Output of a DFT surrogate for known or invented materials (not simulated directly):

Calculations on Al(001) on BaF2(110) (fluorite structure) with ML-r2SCAN+rVV10 with HSE06 band edges yield an n-type Schottky barrier height of 2.78 eV.

Calculations on AgZnSbO4 [P63/mmc] with ML-hybrid DFT (HSE06) yield a high-frequency dielectric constant of 3.81.

Calculations on a (010)-oriented surface of Nb2Ni5 [Cmmm] with ML-DFT (r2SCAN) yield an E_surf of 2.49 J/m².

Calculations on the AgNbO3–LaAl0.75Y0.25O3 heterointerface on a (001) K0.5Ag0.5Ta0.75Sb0.25O3 substrate with an ML model of a dielectric-dependent hybrid+SOC (remark: this method failed a lab check) yield a valence band offset (AgNbO3 relative to LaAl0.75Y0.25O3) of 0.81 eV.

Calculations on amorphous ZrO2 with a crystalline Zr3Nb overlayer with ML-DFT (r2SCAN) (remark: a learned potential made the glass; this method failed a lab check) yield an effective metal work function of 3.60 eV.

With ML-DFT (r2SCAN), we obtain for Sr2LaOsO6 [C2/m] a me* of 0.93 mₑ.

With ML-r2SCAN with HSE06 band edges, we obtain for Co on the Mo site in LiCoMo3O8 [P3m1] (remark: further charges may be stable) a (+1/0) donor level above the valence band of 0.83 eV.

With ML-r2SCAN+rVV10 with HSE06 band edges, we obtain for cubic Al(100) on cubic TmNiSb(100) (remark: this method failed a lab check; 4f levels left out) an n-type Schottky barrier height of 0.15 eV.

With ML-hybrid DFT (HSE06), we obtain for ErSiS3 [Cc] (remark: 4f levels left out) an estimated electronic band gap of 2.82 eV.

Calculations on LuZr2CoS3O3F2 [Pc] with ML-DFT (r2SCAN) yield a mh* of 1.09 mₑ.

Calculations on a-As68S20Si12 with ML-r2SCAN+rVV10 (remark: a learned potential made the glass) yield a mass density of 3.82 g/cm³.

Calculations on HfNb2Mo8 [C2/m] with ML-DFT (r2SCAN) yield an E_form of -0.08 eV per atom.